Surrogate-model predictions

estimated HSE06 hybrid DFT gives Li on Hf's site next to S on O's site in monoclinic HfO2 (space group P21/c) a binding energy Eb (energy released on pairing) for neutral defects of 4.7 eV.